Al host with Au solute at T = 650 K / ML-r²SCAN / segregation free energy at grain boundaries (ΔF_seg): -0.4 eV
Hf in Al at 700 K / ML-r²SCAN / segregation free energy at grain boundaries (ΔF_seg): -0.3 eV
Ir host with F solute at T = 550 K / ML-r²SCAN / segregation free energy at grain boundaries (ΔF_seg): -1.6 eV
Ta host with Au solute at T = 700 K / ML-r²SCAN / segregation free energy at grain boundaries (ΔF_seg): -0.5 eV